Output of a DFT surrogate for real and hypothetical materials (not first-principles results)

compound	symmetry	method	predicted band gap E<sub>g</sub> [eV]
Ba<sub>3</sub>Cu<sub>2</sub>BiSb<sub>3</sub>O<sub>12</sub>	P-1	ML-hybrid DFT (HSE06)	1.9
SnGeS<sub>2</sub>	P2<sub>1</sub>/m	ML-hybrid DFT (HSE06)	1.3
NaAsGe<sub>2</sub>S<sub>6</sub>	P-1	ML-hybrid DFT (HSE06)	2.6
Ba4Pb4Ti3Ta4O24	Cm	ML-hybrid DFT (HSE06)	3.4
V<sub>2</sub>Pd<sub>5</sub>Se<sub>10</sub>	Pmm2	ML-hybrid DFT (HSE06)	0.2
PdInGa2	Cmcm	ML-hybrid DFT (HSE06)	0.0
HgRuI<sub>6</sub>	C2/m	ML-hybrid DFT (HSE06)	1.1
KUCl<sub>6</sub>	C2/c	ML-HSE06+D3	3.4
SrSnTe<sub>4</sub>S<sub>4</sub>	C2/m	ML-hybrid DFT (HSE06)	0.3
Mg(OH)<sub>2</sub>·H<sub>2</sub>O	P1	ML-hybrid DFT (HSE06)	6.2
KYTa2O7	Amm2	ML-hybrid DFT (HSE06)	3.9
HgI<sub>2</sub>	P4<sub>2</sub>/nmc	ML-hybrid DFT (HSE06)	2.0
Al(OH)<sub>2</sub>At·2H<sub>2</sub>O	C2/c	ML-hybrid DFT (HSE06)	4.5
Ca<sub>10</sub>Sb<sub>2</sub>S<sub>7</sub>	C2/m	ML-hybrid DFT (HSE06)	1.1
Sr<sub>6</sub>YIn(AlO<sub>3</sub>)<sub>6</sub>	R-3	ML-GW (G0W0@r2SCAN)	6.5
Rb2PtS2	Immm	ML-hybrid DFT (HSE06)	2.4
Be<sub>2</sub>SiSe<sub>4</sub>	I-42m	ML-hybrid DFT (HSE06)	3.1
BGa<sub>2</sub>O<sub>3</sub>N	Cc	ML-hybrid DFT (HSE06)	4.5
Na<sub>6</sub>Sr<sub>4</sub>TaSbO<sub>12</sub>	F222	ML-hybrid DFT (HSE06)	4.7
Ba12Mg2Cu3Si2N13	P2/m	ML-hybrid DFT (HSE06)	1.0
AgBi<sub>3</sub>O<sub>4</sub>Br<sub>2</sub>	Amm2	ML-hybrid DFT (HSE06)	2.6
CuScS2	Pnma	ML-DD-r2SCANH with spin-orbit coupling	2.2
CsSc<sub>3</sub>V<sub>2</sub>W<sub>2</sub>O<sub>16</sub>	P2/c	ML-hybrid DFT (HSE06)	4.2
Rb2Hg3W6CO18	Pbcn	ML-hybrid DFT (HSE06)	2.8